Read every value below as a machine-learned estimate of what the stated method would give, not as a calculation or measurement. Some random noise has been added.

The ML-r²SCAN data give the segregation energy (best interface site versus semiconductor bulk, negative values favour pile-up) for a single Au interstitial where Sc5Si3 meets SiGe(001) (remark: an idealized interface) as about -3.64 eV.
Evaluating the segregation energy (minimum dopant energy over interface sites minus its energy within the semiconductor) for the a-Ta0.7Ga0.3O2.2/Si(001) heterointerface hosting one C atom in an interstitial position (remark: an idealized interface; a learned potential made the glass) with ML-r²SCAN gives -3.2 eV.
According to ML-r²SCAN, the bulk-to-interface transfer energy (dopant energy at the best interface site minus that in the semiconductor) for the a-Zn0.7Zr0.3O1.3/Si(001) interface with the Pt interstitial (remark: an idealized interface; a learned potential made the glass) equals about -0.41 eV.
System: Zn on the Si sublattice at the Si(110) face beneath a layer of Ni3B (relaxed from COD 8102955) (remark: an idealized interface); functional: ML-r²SCAN; best-site segregation energy (interface minus semiconductor interior): about -1.6 eV.
